Estimates for ideal, clean interfaces

[estimated r2SCAN+rVV10] R-3m PtCoO2(0001) on Imm2 Cu2GeTe3(101): work of separation = 3.16 J/m²
[estimated r2SCAN+rVV10] P63/mcm Y5Ge3(10-10) on P63/mmc MoS2(0001) (remark: this method failed a lab check: work of separation): work of separation = 1.57 J/m²
[estimated r2SCAN+rVV10] Pmc21 AlGaN2(110) [wurtzite (10-10)] on R-3m KErTe2(10-14): work of separation = 1 J/m²
[estimated r2SCAN+rVV10] P63/mmc WB2(0001) on P-421c Pd4S(001): work of separation = 5 J/m²
[estimated r2SCAN+rVV10] trigonal PdTe2(0001) on hexagonal Hf5Al3N(0001): work of separation = 2.37 J/m²
[estimated r2SCAN+rVV10] Mg(0001)–ZrSiO4(101) interface (remark: this method failed a lab check: a work of adhesion's change between two substrates): work of separation = 1.28 J/m²
[estimated r2SCAN+rVV10] Sr(001)–IrO2(110) interface (remark: this method has passed no lab check, and failed one on pairs that react): work of separation = 3.31 J/m²
[estimated r2SCAN+rVV10] Al3Sc(111)–LiAlO2(100) interface (remark: this method failed a lab check: a work of adhesion's change between two substrates): work of separation = 0.78 J/m²
[estimated r2SCAN+rVV10] tetragonal CrO2(101) on orthorhombic CrB4(100): work of separation = 3.45 J/m²
[estimated r2SCAN+rVV10] tetragonal Fe2B(101) on hexagonal V2GaC(0001): work of separation = 5.16 J/m²
[estimated r2SCAN+rVV10] cubic CoGa(110) on trigonal PtS2(0001) (remark: this method failed a lab check: work of separation): work of separation = 0.94 J/m²
[estimated r2SCAN+rVV10] cubic Fe(110) on cubic InP(111)A (remark: this method failed a lab check: work of separation): work of separation = 2.67 J/m²
[estimated r2SCAN+rVV10] cubic TaC(100) on rhombohedral RbTbSe2(0001) (remark: this method failed a lab check: work of separation): work of separation = 0.28 J/m²
[estimated r2SCAN+rVV10] Im-3m Na(110) on Fm-3m BaSe(100) (remark: this method failed a lab check: work of separation): work of separation = 0.29 J/m²
[estimated r2SCAN+rVV10] tetragonal FeNi(001) on cubic YbHg(100): work of separation = 2.58 J/m²
[estimated r2SCAN+rVV10] cubic NiMnSb(100) on cubic InAs(100) (remark: this method failed a lab check: work of separation): work of separation = 2.15 J/m²
[estimated r2SCAN+rVV10] cubic Mo3Ga(111) on cubic Mg2Si(111) (remark: this method failed a lab check: work of separation): work of separation = 2.47 J/m²
[estimated r2SCAN+rVV10] hexagonal Ta2AlC(0001) on cubic YPd3(110): work of separation = 4.45 J/m²
[estimated r2SCAN+rVV10] orthorhombic Pd2B(101) on orthorhombic Ru4Si3(010): work of separation = 3.65 J/m²
[estimated r2SCAN+rVV10] cubic Fe(110) on cubic RuAl(111): work of separation = 4.24 J/m²
[estimated r2SCAN+rVV10] hexagonal NbN(10-10) on tetragonal AgInTe2(001) (remark: this method failed a lab check: work of separation): work of separation = 0.53 J/m²
[estimated r2SCAN+rVV10] hexagonal TaSi2(0001) on rhombohedral Pt3Te4(0001): work of separation = 1.32 J/m²
[estimated r2SCAN+rVV10] cubic Ta3Al2C(100) on rhombohedral LiPb(10-11): work of separation = 2.13 J/m²
[estimated r2SCAN+rVV10] cubic K(110) on orthorhombic Cu3Al(021): work of separation = 1.22 J/m²
[estimated r2SCAN+rVV10] Fm-3m Au(111) on F-43m NiMnSb(110): work of separation = 2.23 J/m²
[estimated r2SCAN+rVV10] trigonal Zr5Te6(10-10) on orthorhombic PtSi(100): work of separation = 1.63 J/m²
[estimated r2SCAN+rVV10] cubic Au(111) on rhombohedral CuCrO2(1-102) (remark: this method failed a lab check: work of separation): work of separation = 1.18 J/m²
[estimated r2SCAN+rVV10] Ir(111)–BaWO4(001) interface (remark: this method failed a lab check: a work of adhesion's change between two substrates): work of separation = 0.83 J/m²
[estimated r2SCAN+rVV10] Fm-3m Co(100) on I41/amd TiO2(101) (remark: this method failed a lab check: work of separation): work of separation = 1.52 J/m²
[estimated r2SCAN+rVV10] cubic PrHg(110) on orthorhombic Nb5B6(010): work of separation = 2.9 J/m²
[estimated r2SCAN+rVV10] tetragonal Gd2BiO2(001) on trigonal MgAl2C2(10-11) (remark: this method failed a lab check: work of separation): work of separation = 1.43 J/m²
[estimated r2SCAN+rVV10] cubic Fe3Al(110) on hexagonal Mg(0001): work of separation = 2.13 J/m²